Within ML-r2SCAN+rVV10, glassy Hf₂₉.₇Sr₂.₄Lu₂.₄O₆₅.₅ (remark: a learned potential made the glass) is found to have a Young's modulus of 138 GPa.
Within ML-r2SCAN+rVV10, glassy Hf₁₇.₆Sr₁₄.₅Si₃.₈Zr₂.₃O₆₁.₈ (remark: a learned potential made the glass) is found to have a Young's modulus of 89 GPa.
glassy Hf–Si–Mg–Al–O–N (24.1 at.% Hf, 7.2 at.% Si, 4.1 at.% Mg, 2.3 at.% Al, 46.7 at.% O and 15.6 at.% N) was studied in ML-r2SCAN+rVV10 (remark: a learned potential made the glass), where its Young's modulus equals 146 GPa.
glassy BO (atomic ratio B:O = 34:66, ρ = 2.424 g/cm³) was studied in ML-r2SCAN+rVV10 (remark: a learned potential made the glass), where its Young's modulus equals 96 GPa.
amorphous Si81Al19 oxide was studied in ML-r2SCAN+rVV10 (remark: a learned potential made the glass), where its Young's modulus equals 73 GPa.
glassy Ta₂₁.₄La₆.₉Ba₁.₆Si₁.₆O₆₈.₆ was studied in ML-r2SCAN+rVV10 (remark: a learned potential made the glass), where its Young's modulus equals 82 GPa.
glassy Al₂₇.₇Mg₆.₄Si₆O₅₉.₉ was studied in ML-r2SCAN+rVV10 (remark: a learned potential made the glass), where its Young's modulus equals 134 GPa.
glassy In₁₅.₂Zn₁₂.₇Sn₇.₈Al₅.₃O₅₉ was studied in ML-r2SCAN+rVV10 (remark: a learned potential made the glass), where its Young's modulus equals 111 GPa.
Within ML-r2SCAN+rVV10, glassy Zn₂₈.₄In₁₄Sn₂.₇O₅₄.₉ (remark: a learned potential made the glass) is found to have a Young's modulus of 101 GPa.
Within ML-r2SCAN+rVV10, glassy Hf–Zr–O–N (34 at.% Hf, 4.2 at.% Zr, 32.8 at.% O and 29.1 at.% N) (remark: a learned potential made the glass) is found to have a Young's modulus of 165 GPa.
Within ML-r2SCAN+rVV10, amorphous Bi54K46 oxide (remark: a learned potential made the glass) is found to have a Young's modulus of 29.3 GPa.
Within ML-r2SCAN+rVV10, glassy Sn₂₀.₇Si₁₂.₇O₆₆.₇ (remark: a learned potential made the glass) is found to have a Young's modulus of 89 GPa.
Within ML-r2SCAN, melt-quenched amorphous ZrAuNiZn (atomic ratio Zr:Au:Ni:Zn = 49:19:19:13) (remark: a learned potential made the glass; the modulus is about 15% above a fully relaxed glass's) is found to have a Young's modulus of 81 GPa.
Within ML-r2SCAN+rVV10, glassy GaSiAsTe (atomic ratio Ga:Si:As:Te = 21:23:28:28) (remark: a learned potential made the glass) is found to have a Young's modulus of 42.7 GPa.
glassy ZrBP (atomic ratio Zr:B:P = 8:38:54) was studied in ML-r2SCAN (remark: a learned potential made the glass; the modulus is about 15% above a fully relaxed glass's), where its Young's modulus equals 111 GPa.
glassy Zr₁₇.₃Hf₉.₇La₇.₆O₆₅.₄ was studied in ML-r2SCAN+rVV10 (remark: a learned potential made the glass), where its Young's modulus equals 123 GPa.
Within ML-r2SCAN+rVV10, amorphous In9Sn10Se81 (remark: a learned potential made the glass) is found to have a Young's modulus of 18.3 GPa.
glassy TaN (atomic ratio Ta:N = 58:42, ρ = 2.207 g/cm³) was studied in ML-r2SCAN+rVV10 (remark: a learned potential made the glass), where its Young's modulus equals 239 GPa.
glassy Ba₃₄.₂Y₁₂.₆O₅₃.₂ was studied in ML-r2SCAN+rVV10 (remark: a learned potential made the glass), where its Young's modulus equals 45.7 GPa.
Within ML-r2SCAN+rVV10, glassy Al₂₆.₇Mg₈.₁Ti₅.₇O₅₉.₅ (remark: a learned potential made the glass) is found to have a Young's modulus of 141 GPa.
Within ML-r2SCAN, melt-quenched amorphous LaWY (atomic ratio La:W:Y = 49:47:4) (remark: a learned potential made the glass; the modulus is about 15% above a fully relaxed glass's) is found to have a Young's modulus of 45.7 GPa.
amorphous Fe43Co50Ga7 was studied in ML-r2SCAN (remark: a learned potential made the glass; the modulus is about 15% above a fully relaxed glass's), where its Young's modulus equals 153 GPa.
melt-quenched amorphous WNiNbB (atomic ratio W:Ni:Nb:B = 65:20:10:5) was studied in ML-r2SCAN (remark: a learned potential made the glass; the modulus is about 15% above a fully relaxed glass's), where its Young's modulus equals 202 GPa.
glassy Si₂₀.₁La₁₂.₆Al₃.₂O₆₄ was studied in ML-r2SCAN+rVV10 (remark: a learned potential made the glass), where its Young's modulus equals 75 GPa.
Within ML-r2SCAN+rVV10, glassy BCN:H (50 at.% B, 20 at.% C, 13 at.% N and 17 at.% H, ρ = 2.025 g/cm³) (remark: a learned potential made the glass) is found to have a Young's modulus of 193 GPa.
Within ML-r2SCAN+rVV10, glassy SnSbTeSe (atomic ratio Sn:Sb:Te:Se = 11:57:20:12) (remark: a learned potential made the glass) is found to have a Young's modulus of 28.3 GPa.
Within ML-r2SCAN+rVV10, glassy GeSiSbTe (atomic ratio Ge:Si:Sb:Te = 16:14:21:49) (remark: a learned potential made the glass) is found to have a Young's modulus of 23.8 GPa.
Within ML-r2SCAN+rVV10, glassy AgTeSe (atomic ratio Ag:Te:Se = 68:6:26) (remark: a learned potential made the glass) is found to have a Young's modulus of 42.0 GPa.
amorphous Ti68Si8Zr9Al15 was studied in ML-r2SCAN (remark: a learned potential made the glass; the modulus is about 15% above a fully relaxed glass's), where its Young's modulus equals 112 GPa.
Within ML-r2SCAN+rVV10, glassy BC (atomic ratio B:C = 77:23, ρ = 1.971 g/cm³) (remark: a learned potential made the glass) is found to have a Young's modulus of 232 GPa.
glassy Si:H (95 at.% Si and 5 at.% H, ρ = 2.207 g/cm³) was studied in ML-r2SCAN+rVV10 (remark: a learned potential made the glass), where its Young's modulus equals 107 GPa.
Within ML-r2SCAN+rVV10, glassy GeSiAsP (atomic ratio Ge:Si:As:P = 16:43:34:7) (remark: a learned potential made the glass) is found to have a Young's modulus of 70 GPa.